AcNi2Pt2 in I4/mmm; ML-r2SCAN; interband contribution to ε_2 at 5 eV: 7.92
Y₂AlRh₄As₃ in #115; ML-r2SCAN; interband contribution to ε_2 at 5 eV: 7.83
Mg3PdAu4 in P4/mmm; ML-r2SCAN; interband contribution to ε_2 at 5 eV: 3.84
CoAu₂Mg₃ in #225; ML-r2SCAN; interband contribution to ε_2 at 5 eV: 3.54
Rh₅Al₂ in #72; ML-r2SCAN; interband contribution to ε_2 at 5 eV: 6.39
MoVB₄ in #71; ML-r2SCAN; interband contribution to ε_2 at 5 eV: 9.3
Ba₃YBi₂Au₁₀ in #123; ML-r2SCAN; interband contribution to ε_2 at 5 eV: 5.93
EuCu₃Ag₆P₅Au₂ in #82; ML-r²SCAN+rVV10; interband contribution to ε_2 at 5 eV: 7.81
Mg₅Al₄In in #123; ML-r2SCAN; interband contribution to ε_2 at 5 eV: 1.24
MgCoSi in #74; ML-r2SCAN; interband contribution to ε_2 at 5 eV: 9.7
ScZrRuSn in #216; ML-r2SCAN; interband contribution to ε_2 at 5 eV: 11.1
Ca₃RuSn₃Ge₂ in #189; ML-r2SCAN; interband contribution to ε_2 at 5 eV: 7.75
La₂AuGa₅ in #63; ML-r2SCAN; interband contribution to ε_2 at 5 eV: 7.66
HfZrF₄ in #123; ML-r2SCAN; interband contribution to ε_2 at 5 eV: 1.03
LaRhPdIn₂ in #119; ML-r2SCAN; interband contribution to ε_2 at 5 eV: 6.16
Ti3TeRu4Rh7W in P4/m; ML-r2SCAN; interband contribution to ε_2 at 5 eV: 9.2